Approximate values: calculated results with some random noise added.

Based on approximate HSE06, the E_b (neutral defects, isolated defects minus complex) for B on Si's site next to N on O's site in Si2N2O (Cmc21) is estimated at 1.1 eV.
The E_b (neutral defects, isolated defects minus complex) that approximate HSE06 assigns to Si_Al-H_i in sapphire (aluminum oxide) is 3.5 eV.
Using approximate HSE06, we find that the E_b (neutral defects, isolated defects minus complex) for Re_W-H_i in tungstenite (tungsten disulphide) (#194) (remark: the donor level of Re_W is probably too deep) is 1.4 eV.
Here the E_b (neutral defects, isolated defects minus complex) for Al_Si-B_Si in β-silicon carbide (remark: Al_Si(0) may not be converged) is given by approximate HSE06 as about 0.55 eV.
Note that the approximate HSE06 E_b (neutral defects, isolated defects minus complex) for N_O-N_O in o-hafnia (#29) is 0.87 eV.
Property: E_b (neutral defects, isolated defects minus complex); system: C_N-C_N in orthorhombic disilicon dinitride oxide (Si2N2O) (#36); approximate HSE06 value: 0.34 eV.
The approximate HSE06 prediction for the E_b (neutral defects, isolated defects minus complex) of Mg_Ga-S_As in zinc blende gallium(III) arsenide (#216) is about 2.06 eV.
The approximate HSE06 prediction for the E_b (neutral defects, isolated defects minus complex) of Mg_Ti-Mg_Ti in rutile titania (#136) (remark: sensitive to the host's soft mode; the host may rearrange around Mg_Ti–Mg_Ti(0)) is 0.9 eV.
If approximate HSE06 is used for Ga_Sb-Si_Sb in zinc blende gallium antimonide (remark: Ga_Sb(0) may not be converged), the resulting E_b (neutral defects, isolated defects minus complex) is about 0.35 eV.
We consider As_Ga-H_i in cubic gallium(III) arsenide, for which the approximate HSE06 E_b (neutral defects, isolated defects minus complex) is about 1.5 eV.
In approximate HSE06, the E_b (neutral defects, isolated defects minus complex) associated with Te_Si-N_i in diamond cubic silicon (#227) is 2.18 eV.
As for Sn_Ga-F_i in monoclinic IGZO (InGaZnO4) (#10, ordered alloy) (remark: F_i can rearrange into a lower defect), the E_b (neutral defects, isolated defects minus complex) with approximate HSE06 comes out at 3.06 eV.
The approximate HSE06 value of the E_b (neutral defects, isolated defects minus complex) for Na on Cd's site next to a vacancy of Cd in zinc-blende CdTe (F-43m) is about 0.2 eV.
